{"formula": "Ac₂TiO₅", "sg": "Pnma, No. 62", "xc": "ML-DFT (r2SCAN)", "static dielectric constant": 23}